# ML estimates for possibly hypothetical materials (not simulated directly)

With ML-r2SCAN+rVV10, we obtain for the Mo(111)/ML PtS2 contact a unrelaxed work of separation of 4.37 J/m². Calculations on monolayer Bi2Te3 on TiTe2 with ML-r2SCAN+rVV10 yield a unrelaxed work of separation of 0.25 J/m².